Estimated by a model fitted to DFT

At the estimated HSE06 level, Si substituting for Zn and Cl substituting for Te side by side in zinc-blende ZnTe shows a complex binding energy, Cl_Te(-1) + Si_Zn(0) → Cl_Te–Si_Zn(-1) of 1.11 eV.
According to ML-estimated r2SCAN, La on interstitial sites in charge state +3 in zinc-blende GaP has a migration barrier of 1.39 eV.
At the ML-predicted HSE06 level, La atom at an interstitial site in the +3 charge state in YOF (rhombohedral) shows a hopping barrier for long-range diffusion of 2.36 eV.
At the surrogate HSE06 level, Hf on Al's site next to interstitial Cr in α-Al2O3 (remark: shallow levels aren't counted) shows a E(+2/+1) − E_VBM of 4.27 eV.
According to ML-HSE06, the -2 state of Zn on C moving with a neighbouring V_C in 3C-SiC has a migration energy of 5.06 eV.
At the surrogate HSE06 level, the Fe_Ga-Na_i pair in beta-Ga2O3 in C2/m (remark: shallow levels aren't counted) shows an energy of the +1/0 transition below the conduction band bottom of 1.01 eV.
According to estimated HSE06, a complex of Al at a Zr site and an O interstitial in monoclinic ZrO2 in P21/c (remark: shallow levels aren't counted) has a transition level for +1/0 relative to the VBM of 1.45 eV.
According to estimated HSE06, a nearest-neighbor pair of an extra, interstitial Ni atom and Ti substituting for Al in wurtzite AlN has a binding energy (positive if they attract) (Ti_Al(+1) + Ni_i(+2) → Ti_Al–Ni_i(+3)) of -1.28 eV.
At the ML-predicted HSE06 level, a nearest-neighbor pair of an extra, interstitial H atom and substitutional Ca on the Ti sublattice in rutile TiO2 in P42/mnm (remark: shallow levels aren't counted) shows a ε(+1/-1) measured down from the conduction band edge of 2.85 eV.
At the ML-estimated HSE06 level, a nearest-neighbor pair of sulfur on the oxygen site and a fluorine atom occupying an oxygen site in bixbyite In2O3 in Ia-3 shows a E_B (neutral) of 0.17 eV.
At the ML-HSE06 level, chromium migration by the interstitial mechanism in BN in F-43m (zinc-blende, charge +3) shows an energy barrier for diffusion (excluding formation) of 2.2 eV.
According to estimated r2SCAN, H_i in charge state -1 in SiO2 in P3221 (α-quartz) has a long-range migration barrier of 0.75 eV.
According to ML-estimated HSE06, Sn replacing a Cu atom next to substitutional Sr on the Cu sublattice in cuprite Cu2O (remark: shallow levels aren't counted) has a transition level above valence band (+1/0) of 1.29 eV.
At the estimated HSE06 level, a nearest-neighbor pair of a K_i interstitial and a cadmium atom occupying a gallium site in wurtzite GaN (remark: shallow levels aren't counted) shows a E(+1/0) − E_VBM of 0.05 eV.
According to ML-predicted HSE06, a complex of nitrogen at an oxygen site and strontium substituting for germanium in rutile GeO2 (remark: shallow levels aren't counted) has a (+1/0) level measured from the valence band maximum of 1.56 eV.
At the surrogate HSE06 level, a nearest-neighbor pair of Ta in place of one In atom and Ag substituting for Zn in InGaZnO4 in P2/m (an ordered alloy) (remark: shallow levels aren't counted) shows a +2/+1 thermodynamic level (from VBM) of 0.42 eV.